Properties predicted by machine learning (not calculations).

With ML-r2SCAN, we obtain for gold dissolved at low concentration in α-Cr a heat of solution ΔH_sol from the pure element of 1.0 eV.
With ML-r2SCAN, we obtain for B1 Mo1 Pt1 (space group Imm2) an ω_p of 4.7 eV.
Calculations on Ge1 O3 Rb2 (space group Cmc21) with ML-HSE06 yield a predicted energy band gap of 4.8 eV.
With ML-r²SCAN+rVV10, we obtain for the (0001) Ag2 Ba1 Bi2 K2 surface (space group R-3m) an IP of 2.3 eV.